Estimates, from a fitted model

For each compound: ML-estimated thermal conductivity κ [W/(m K)]; ML-estimated formation enthalpy [eV/atom]; ML-estimated Debye temperature θ_D [K]; ML-estimated bulk modulus [GPa]; ML-estimated volume per atom [Å³]
ZnFe1.8Sr0.2O4 = 5.4, -1.85, 534, 174, 10.81
SmAl0.8Sb0.2O3 = 2.86, -3.46, 528, 180, 11.33
P1 Te3 Zn1 = 1.24, -0.18, 171, 31.6, 28.5
Mn1 O3 P1 = 3.74, -2.40, 469, 98, 11.83
CrSnH3 = 7.9, 0.08, 293, 39.7, 11.54